Every entry in this file is a machine-learned estimate of what the listed functional would return, not a calculated or measured result. Some random noise has been added.

Within the estimated r²SCAN approximation, the relaxed work of separation (impurity left on the energetically preferred surface) for a layer of Pt(111) on a substrate of RuO2(110) with O at 1/3 monolayer coverage sandwiched between them (remark: not checked against measurements) takes the value 0.9 J m-2.
If you need the interfacial work of separation (both surfaces relaxed, impurity retained by the one that binds it more strongly) for an overlayer of Cu(001) on W5Si3(101) with Cl impurities at 7.7e14 cm⁻² at the buried interface (remark: this method has passed no lab check, and failed one on pairs that react), estimated r2SCAN+rVV10 gives 1.08 J m-2.
Note on the Sb(0001)/Nb-terminated NbB2(0001) boundary decorated with 0.86 ML of Cl (remark: not checked against measurements): interfacial work of separation with estimated r²SCAN is about 0.1 J m-2.
[estimated r²SCAN] The relaxed adhesion energy (work per area to split the interface, minimized over which surface keeps the impurity) for MgO(001) covered first with Cl at an areal density of 8.8 nm^-2 and then with Au(001) (remark: not checked against measurements) is 0.66 J m-2.
System: Mo(110) bonded to Mo2C(101) with H at a coverage of 0.58 ML in between (remark: not checked against measurements); functional: estimated r²SCAN; relaxed adhesion energy (work per area to split the interface, minimized over which surface keeps the impurity): about 2.96 J m-2.
As for an overlayer of CuAu(101) on Ta2C(01-11) with C at 1.9 atoms per nm² at the buried interface (remark: this method has passed no lab check, and failed one on pairs that react), the relaxed work of adhesion with estimated r2SCAN+rVV10 comes out at about 2.7 J m-2.
What does estimated r²SCAN give for the relaxed interfacial work of separation of Rh(111) bonded to corundum-type Al2O3(0001) with Ti at an areal density of 8.9 nm^-2 in between (remark: not checked against measurements)? 2.5 J m-2.
According to estimated r²SCAN, the relaxed separation work for NiSi(011) coated with Au(001), with 6.0e14 atoms/cm² of Cl at the boundary (remark: not checked against measurements) equals 0.1 J m-2.
Within estimated r2SCAN+rVV10, the relaxed separation work for the Ru(0001)/B-terminated ZrB2(0001) junction incorporating 9.0e14 atoms/cm² of B (remark: this method has passed no lab check, and failed one on pairs that react) comes to 4.51 J m-2.
When Ag(001) on α-cristobalite-type SiO2(111) with S at a coverage of 1.17 ML trapped beneath the film (remark: not checked against measurements) is treated with estimated r²SCAN, the relaxed work of separation (cost per unit area of detaching the film, with the impurity on the more favourable face) is about 0.4 J m-2.
For reference, the estimated r²SCAN interfacial work of separation (both surfaces relaxed, impurity retained by the one that binds it more strongly) for Al-terminated Ti2AlC(0001) covered first with 0.57 ML of Mg and then with Ca(111) (remark: not checked against measurements) is 1.4 J m-2.
The film-substrate work of separation (including relaxation, with the impurity remaining on the surface where it is more stable) that estimated r²SCAN assigns to Al(111) deposited over N at a dose of 7.0e14 cm^-2 on HfSi2(111) (remark: not checked against measurements) is 1.2 J m-2.
The value we adopt for the estimated r2SCAN+rVV10 relaxed adhesion energy (work per area to split the interface, minimized over which surface keeps the impurity) of the Bi(0001)/Pd2Si(10-11) stack with 9.4 atoms of F per square nanometre between the layers (remark: this method has passed no lab check, and failed one on pairs that react) is 0.6 J m-2.
